GaAs0.875P0.125/ZnSe on InP(001) by ML-HSE06 + spin-orbit coupling (remark: this method failed a lab check) → barrier height for holes going from GaAs₀.₈₇₅P₀.₁₂₅ to ZnSe 0.84 eV
Hf3Ni4Si4 (space group Immm) by ML-r2SCAN (remark: without LO-TO splitting) → highest optical phonon frequency at Γ 440 1/cm
PtSO₄ (space group #63) by ML-r²SCAN+U (remark: without LO-TO splitting) → highest optical phonon frequency at Γ 1210 1/cm
Cu3AsP4Se9 (space group I-42m) by ML-r2SCAN → CBM effective mass 0.89 mₑ
Ni₂Pd₅ (space group #139) by ML-r2SCAN → free-carrier plasma frequency 5.77 eV
RuRh₂ (space group #12), (101̄)-oriented surface by ML-r2SCAN → work function φ 4.86 eV
Li₆Au₂Zn (space group #164) by ML-r2SCAN → compression modulus 39.5 GPa
NbPtSi on top of Ga₂AsP(001) by ML-r²SCAN with HSE06 band edges (remark: this method failed a lab check) → electron injection barrier 1.12 eV
BaSrMgSe₃ (space group #62), at 300 K by ML-r²SCAN+rVV10 → monoisotopic lattice thermal conductivity 1.68 W m-1 K-1
CsO (space group #166), (0001)-oriented surface by ML-r2SCAN → ionisation energy 1.61 eV
TaNi₃ on top of InP(001) by ML-r2SCAN → areal energy density of the interface 0.58 J/m²
SrRh₂F₈ (space group #12) by ML-r2SCAN → CBM effective mass 2.72 mₑ
Mg3Ag2Au (space group P-3m1) by ML-r2SCAN → E_f -0.36 eV atom⁻¹
Ti₂Ga₄Co₃Cu₄ (space group #12), (201̄)-oriented surface by ML-r2SCAN → work function φ 4.51 eV
Sr₂Co₂N₃ (space group #12) by ML-r2SCAN → compression modulus 84 GPa
ZnWNF5 (space group P4) by ML-r²SCANh → static relative permittivity 6.8